Values estimated by a neural network.

formula & symmetry & system & functional & remark & result \\
\hline
Si5O(PO4)6 & R-3 & Al replacing Si (Al_Si) & ML-DD-RSH-CAM & further charges may be stable & ε(-1/0) − Ev 2.8 eV \\
MnTiVSe4 & Pmmm & - & ML-DFT-r2SCAN & - & predicted energy band gap 0.0 eV \\
Y14Sn14PtS14O37 & P-1 & - & ML-r2SCAN+rVV10 & - & predicted energy band gap 1.7 eV \\
K2NbSe3 & Cmc21 & - & ML-r2SCAN+rVV10 & - & E_form -1.2 eV/atom \\